These calculated values have been blurred a little, so none is exact

formula	space group	case	theory	remark	fixed-charge binding energy (q = +1) [eV]
wurtzite GaN	P63mc	Cd on Ga's site next to interstitial F	approximate HSE06	Cd_Ga–F_i(+1) can rearrange into a lower defect; Cd_Ga–F_i can rearrange into a lower defect; F_i can rearrange into a lower defect	0.03